Estimates, from a fitted model

Columns: ML-estimated hardness [gigapascals]; ML-estimated formation energy [eV/atom]; ML-estimated Debye temperature Θ_D [kelvins]; ML-estimated volume per atom [Å³]; ML-estimated incompressibility [GPa]
BaErCdO₃ 6.2, -2.83, 320, 16.16, 100
Nb₂P₀.₉As₀.₁C 7.9, -0.86, 580, 13.47, 230
Co₃S₂ 3.86, -0.41, 430, 13.14, 130
Pr0.0108Ti1.0692Nb0.9Cr4.02 8.9, -0.04, 480, 13.95, 200
GdZnCuS₃ 2.64, -1.39, 280, 19.45, 67
Se₃Zr₂ 3.53, -1.57, 280, 22.6, 70
Ta0.7Mo0.3N 21.0, -1.04, 550, 10.54, 350
Sb₂MoS₆ 1.26, -0.40, 220, 22.6, 29
SiIrRu [Cmcm] 10.0, -0.51, 350, 13.26, 270
La₂MgS₂F₄ 4.01, -3.50, 380, 16.56, 90
Mn₂₁Co₂₅ 3.55, -0.12, 450, 12.01, 150
CuHgAsS₃ 1.45, -0.24, 210, 21.0, 45
Ge₀.₀₅Al₀.₉₅BW [Cmcm] 15.0, -0.31, 530, 11.62, 250
Ta₀.₄V₀.₆C 32.4, -0.63, 730, 9.99, 310
MnN₆ 1.98, 0.50, 290, 13.87, 27
ZrSiS₄ 3.74, -1.31, 320, 21.9, 45